Machine-learning estimates, not calculations

formula; method; remark; interfacial work of separation [J/m^2]
cubic LaSb (100) grown on tetragonal V3S (100); ML-estimated r2SCAN+rVV10; -; 2.21
Pd-terminated PdCoO2 (0001) with a Re (0001) overlayer; ML-estimated r2SCAN+rVV10; this method has passed no lab check, and failed one on pairs that react; 5.58
I4/m Zr5Te4(100) on I4/mmm WSi2(001); ML-estimated r2SCAN+rVV10; -; 1.14
I-42d CuInS2(110) on Cmce BaSiN2(010); ML-estimated r2SCAN+rVV10; -; 0.54
orthorhombic KO (110) grown on cubic BaSnO3 (110); ML-estimated r2SCAN+rVV10; -; 0.94
Ni2Si (101) with a Ni (111) overlayer; ML-estimated r2SCAN+rVV10; this method has passed no lab check, and failed one on pairs that react; 4.28
cubic RuTe2 (100) grown on cubic NaBr (100); ML-estimated r2SCAN+rVV10; -; 0.23
tetragonal Sr4P2O (101) grown on cubic NaI (100); ML-estimated r2SCAN+rVV10; -; 0.52
cubic LaRh2 (111) grown on tetragonal Hf2Ge (112); ML-estimated r2SCAN+rVV10; -; 3.93
Fd-3m Si(100) on I4/mmm Ba4Sb2O(001); ML-estimated r2SCAN+rVV10; -; 1.14
cubic AcH2 (111) grown on tetragonal In (101); ML-estimated r2SCAN+rVV10; -; 1.21
cubic V (100) grown on tetragonal Cu2ZnGeTe4 (001); ML-estimated r2SCAN+rVV10; this method failed a lab check: work of separation; 2.84
tetragonal TiAl (001) grown on tetragonal Ni3P (101); ML-estimated r2SCAN+rVV10; -; 4.68
tetragonal Ir3Si (101) grown on orthorhombic Ca2Sn (100); ML-estimated r2SCAN+rVV10; this method failed a lab check: work of separation; 2.46
orthorhombic LaRh (001) grown on tetragonal CaCrO4 (101); ML-estimated r2SCAN+rVV10; this method failed a lab check: work of separation; 2
RuAl(110) on InTaO4(−111) (wolframite structure); ML-estimated r2SCAN+rVV10; this method failed a lab check: a work of adhesion's change between two substrates; 1.72
Pm-3m NbIr3(111) on R-3m B13C2(01-15); ML-estimated r2SCAN+rVV10; -; 4.44
cubic HfN (100) grown on trigonal SnSe2 (0001); ML-estimated r2SCAN+rVV10; this method failed a lab check: work of separation; 1.79
cubic SmRh (110) grown on cubic Co2FeSi (110); ML-estimated r2SCAN+rVV10; -; 3.13
N-terminated Ti3AlN (001) with a Pt (001) overlayer; ML-estimated r2SCAN+rVV10; this method has passed no lab check, and failed one on pairs that react; 4.75
monoclinic TiO (201) grown on rhombohedral KYS2 (10-14); ML-estimated r2SCAN+rVV10; this method failed a lab check: work of separation; 1.23
Li3PO4 (010) with an AgMg (110) overlayer; ML-estimated r2SCAN+rVV10; this method failed a lab check: a work of adhesion's change between two substrates; 0.53
Pm-3m NbO(100) on R-3c Fe2O3(0001); ML-estimated r2SCAN+rVV10; this method failed a lab check: work of separation; 2.63
PdSi (111) with a La (001) overlayer; ML-estimated r2SCAN+rVV10; this method has passed no lab check, and failed one on pairs that react; 2.9
tetragonal MnAl (001) grown on trigonal MgBr2 (0001); ML-estimated r2SCAN+rVV10; this method failed a lab check: work of separation; 0.31
rhombohedral Bi (0001) grown on cubic HfW2 (111); ML-estimated r2SCAN+rVV10; -; 2.75
tetragonal MoB (001) grown on orthorhombic BaB2Se6 (001); ML-estimated r2SCAN+rVV10; this method failed a lab check: work of separation; 1
cubic HfMo2 (111) grown on cubic SnTe (111); ML-estimated r2SCAN+rVV10; this method failed a lab check: work of separation; 2.72
baddeleyite-type ZrO2 (001) with an Al3Sc (111) overlayer; ML-estimated r2SCAN+rVV10; this method failed a lab check: a work of adhesion's change between two substrates; 1.54
cubic Li2S (111) grown on tetragonal CuBS2 (110); ML-estimated r2SCAN+rVV10; -; 0.37
tetragonal Nb5Si3 (100) grown on rhombohedral Mo3Te4 (10-11); ML-estimated r2SCAN+rVV10; -; 1.96
Fm-3m YP(100) on I4/mcm Mo2B(001); ML-estimated r2SCAN+rVV10; -; 3.3